According to ML-r2SCAN, the (120) facet of AlCaGdGeO₆ in P1̄ has a surface formation energy of 1.46 J m⁻².
According to ML-r²SCAN+rVV10, amorphous Ni60Ti30Ba10 oxide (remark: a learned potential made the glass) has a Young's modulus E of 96 GPa.
At the ML-r²SCAN+rVV10 level, the P6₃/mcm Zr₅Si₃(101̄1)/Fm3̄m SnF₃(100) interface (remark: this method failed a lab check) shows a separation work of 2.84 J m⁻².
At the ML-HSE06 level, Zr on Sc's site in BaSc2Si3O10 in P21/m (remark: further charges may be stable) shows a (+/0) donor level above the valence band of 5.57 eV.
At the ML-r2SCAN level, a stack with a mixed oxide of magnesium (50%) and phosphorus (50%) between amorphous SiO₂ and amorphous HfO₂ (remark: a learned potential made the glass; this method failed a lab check; the HfO2 is largely crystalline) shows a ΔVth of -0.319 V.
At the ML-r2SCAN level, amorphous SiO2/HfO2 with an oxide layer of 75% Y and 25% Dy (remark: a learned potential made the glass; this method failed a lab check; the HfO2 is largely crystalline) shows a ΔVth of -0.390 V.
According to ML-r²SCAN with HSE06 band edges, RhSn on diamond(110) (remark: this method failed a lab check) has a ΦBn of 4.24 eV.
According to ML-r2SCAN, phosphorus in hexagonal close-packed cobalt at 700 K has a Gibbs energy of GB segregation of -0.78 eV.